Surrogate-model predictions

| compound | theory | work of separation [J m⁻²] |
|---|---|---|
| Pm-3m ThRh3(111) on Pmmn Cu3Ge(001) | estimated r2SCAN+rVV10 | 3.24 |